Values estimated by a neural network for materials that may not exist (not simulated directly)

Within ML-r2SCAN+rVV10, triclinic Pb₁₆H₃₄N₆O₄Se₂ (space group P1̄, #2) is found to have an average electron effective mass of 0.44 m_0.